Q: What does ML-DFT-r2SCAN give for the AgAuBaBi₂(101̄) surface [P2₁/m]?
A: The adsorption energy of H2O by r2SCAN is -0.62 eV.

Task: estimate the ML model of the study of adsorption in HSE06+D4 (starting from r²SCAN's structures) result for the (100) surface of TiNi2 [I4/mmm].
Answer: adsorption energy of CH3 by HSE06+D4 -0.25 eV

Task: estimate the ML model of the study of adsorption in HSE06+D4 (starting from r²SCAN's structures) result for the Ge₂NdPt₅Tc(107) surface [I4mm].
Answer: adsorption energy of CO by HSE06+D4 -2.23 eV

Task: estimate the ML model of the study of adsorption in HSE06+D4 (starting from r²SCAN's structures) result for the InNi₂Sr₂(013) surface [Immm].
Answer: adsorption energy of CO by HSE06+D4 -2.38 eV